ML-r2SCAN predicts that cubic PtSiTh (F-43m, no. 216) has a largest longitudinal g of 53 mV m/N.

ML-r2SCAN gives MnGaAsS (R3m) a largest longitudinal g of 20 mV m/N.

ML-r2SCAN predicts that Ca4Zr3TiO12 (Cm) has a largest longitudinal g of 36 mV m/N.

ML-r2SCAN predicts that Zn2SiS4 (I-42m) has a largest longitudinal g of 28 mV m/N.

ML-r²SCAN+rVV10 and r²SCAN gives hexagonal AgAsSr (P-6m2, no. 187) a largest longitudinal g of 5 mV m/N.

ML-r²SCAN+rVV10 and r²SCAN gives monoclinic KLaSe4Sn (P21, no. 4) a largest longitudinal g of 101 mV m/N.

ML-r2SCAN predicts that Zn2NbO3(PO4) (Cm) has a largest longitudinal g of 151 mV m/N.

ML-r²SCAN+rVV10 and r²SCAN gives ZnTe3 (P-421m) a largest longitudinal g of 19 mV m/N.

ML-r2SCAN gives Ag2ZnSiS4 (I-42m) a largest longitudinal g of 61 mV m/N.

ML-r²SCAN+rVV10 and r²SCAN predicts that cubic Cu5S4TaTe2 (F-43m, no. 216) has a largest longitudinal g of 38 mV m/N.

ML-r²SCAN+U and HSE06 predicts that triclinic Al3Ca4CrO14PbSi (P1, no. 1) has a largest longitudinal g of 30 mV m/N.

ML-r2SCAN gives BaSiB2Se6 (P1) a largest longitudinal g of 116 mV m/N.

ML-r2SCAN predicts that rhombohedral Gd(HCO2)3 (R3m, no. 160) has a largest longitudinal g of 91 mV m/N.

ML-r²SCAN+U and HSE06 predicts that triclinic Al3BCa4CrO14Si (P1, no. 1) has a largest longitudinal g of 77 mV m/N.

ML-r2SCAN predicts that Mg5SeS4 (I-4m2) has a largest longitudinal g of 93 mV m/N.

ML-r²SCAN+rVV10 and r²SCAN gives HfZrS6 (Pm) a largest longitudinal g of 12 mV m/N.